ML-r2SCAN predicts that Nb2AuSi2Sb2 [P-4m2, #115] has an estimated bandgap of 0.0 eV.

ML-r2SCAN+rVV10 with HSE06 band edges predicts that monolayer MoSSe (S side down) on Ti(0001) (remark: this method failed a lab check) has an n-type Schottky barrier height of 0.8 eV.

ML-r2SCAN gives a (310)-oriented surface of LiMg6N4 [P-43m, #215] a workfunction of 2.9 eV.

ML-r2SCAN gives Zr4BTe4 [C2/m, #12] an estimated bandgap of 0.0 eV.